{"formula": "monoclinic ScAu intermetallic", "sg": "P21/m", "xc": "ML-r²SCAN", "formation energy E_f calculated with spin–orbit coupling (SOC) [eV/atom]": -0.89}